Values estimated by a neural network for real and hypothetical materials (not first-principles results):

* Ta(110)/fluorite-type BaF2(111): ML-r2SCAN+rVV10 with HSE06 band edges electron Schottky barrier 2.36 eV